A fitted model's guesses (not first-principles results):

- RuAl(110) on LaInO3(001) (orthorhombic perovskite structure): ML-r2SCAN+rVV10 with HSE06 band edges ΦBn 1.35 eV
- NiSi4P4 (space group P1): ML-DFT (r2SCAN) predicted electronic band gap 0.07 eV
- OsAs2Si2 (space group P21/c): ML-hybrid DFT (HSE06) predicted electronic band gap 1.04 eV
- P21/c Ba3P14(10-1) on P21/c ZnAs2(010): ML-r2SCAN+rVV10 (remark: this method failed a lab check) ideal work of separation 0.39 J m-2
- Au3Al5O12 (space group Ia-3d), chlorine substituting for oxygen (ClO), in the growth environment that most promotes this defect: ML-r2SCAN with HSE06 band edges (remark: further charges may be stable) E_form (EF at midgap) 3.17 eV
- Be2SnGeP4 (space group P2221): ML-DFT (r2SCAN) shear modulus μ 62 GPa
- Ge/In0.8125Ga0.1875As0.0625P0.9375 heterojunction on GaSb(001): ML-HSE06 with spin–orbit coupling (remark: this method failed a lab check) conduction band offset ΔEc (positive if lower in Ge) 0.38 eV
- β-Al0.25In0.25Ga1.5O3/β-AlGaO3 heterojunction on β-Al0.25In0.25Ga1.5O3(001): an ML model of a dielectric-dependent hybrid with spin–orbit coupling (remark: this method failed a lab check) conduction band offset ΔEc (positive if lower in β-Al0.25In0.25Ga1.5O3) 0.83 eV
- Co3InSbS2 (space group R-3m): ML-DFT (r2SCAN) formation energy per atom -0.27 eV per atom
- BaLaBTe4 (space group P21/m), for T = 300 K: ML-DFT (r2SCAN) monoisotopic lattice thermal conductivity 0.64 W m-1 K-1
- Sr8TlIn7Pt7Au7 (space group Cm): ML-DFT (r2SCAN) free-carrier plasma frequency 3.33 eV
- yttrium oxytungstate (Y2WO6) (space group P212121), lithium interstitial (Li_i): ML-DD-RSH-CAM (remark: further charges may be stable) (+/0) defect level above the top of the valence band 4.97 eV
- Lu2Sn2O7(110) [Fd-3m]/Ge(110) [Fd-3m] stack, fit 2: ML-r2SCAN+rVV10 with HSE06 band edges valence band offset ΔEv (positive if lower in Ge) -3.30 eV
- Pb2HfZrO6 (space group R3): ML-DFT (r2SCAN) r2SCAN high-frequency relative permittivity 5.50
- Ba2YCr3O7 (space group P2/m): ML-r2SCAN, quasi-harmonic to first order mean linear thermal expansion coefficient at room temperature from r2SCAN 10.4 10⁻⁶/K
- SiSeS (space group Cmmm), antimony substituting for silicon (SbSi): ML-r2SCAN+rVV10 with HSE06 band edges (remark: further charges may be stable) (0/−) defect level above the top of the valence band 1.64 eV